Estimates, from a fitted model

Columns: ML-estimated bandgap [electron volts]; ML-estimated atomic volume [Å³]; ML-estimated Debye temperature θ_D [kelvin]; ML-estimated melting point [K]
Cs$_{2}$NaLu$_{0.8}$Yb$_{0.2}$Cl$_{6}$ = 5.24 30.4 186 1100
K$_{2}$LaAgI$_{6}$ = 3.22 41.3 114 770
Cd$_{0.3}$Be$_{0.7}$Se (F$\bar{4}$3m) = 3.48 19.84 313 1500
Rb$_{2}$LiV$_{0.25}$Rh$_{0.75}$S$_{4}$ (Fddd) = 1.50 26.0 202 970
K3SBr0.8I0.2 = 3.07 35.9 201 1000
Zn$_{7}$GeBr$_{3}$N$_{5}$ = 2.91 16.07 349 1400
SrY4Ti4O15 = 3.67 11.78 583 2100
C3SeS4Cl5 = 2.99 23.3 169 320
Zn$_{2}$In$_{3}$Cu$_{3}$S$_{8}$ = 1.82 20.9 282 1300
Cs$_{0.1}$Li$_{0.9}$In$_{3}$SiS$_{7}$ = 2.96 22.5 255 1200
LiTa$_{3}$(SmS$_{3}$)$_{4}$ = 0.99 20.5 271 1700
Li0.9Ag0.1InS2 = 2.77 20.8 284 1200
Ag$_{3}$MoO$_{4}$F = 3.03 14.44 167 890
Sb$_{0.92}$As$_{0.08}$PS$_{4}$ = 2.28 24.5 208 740
Cu$_{0.6}$In$_{1.05}$Se$_{2.4}$ = 0.92 25.5 200 1100
NiBr$_{0.2}$I$_{1.8}$ = 1.97 29.3 141 900